Machine-learning estimates, not calculations

{"formula": "α-Al2O3", "sg": "R-3c", "case": "one Ti atom in place of a host Al atom paired with Sn at a site normally held by Al at nearest-neighbour distance", "xc": "estimated HSE06", "binding energy with the Fermi level at the valence band's top [eV]": -0.4}
{"formula": "monoclinic ZrO2", "case": "Nb at a Zr site next to interstitial N", "xc": "surrogate HSE06", "binding energy (positive if they attract) (Nb_Zr(-1) + N_i(-2) → Nb_Zr–N_i(-3)) [eV]": -0.15}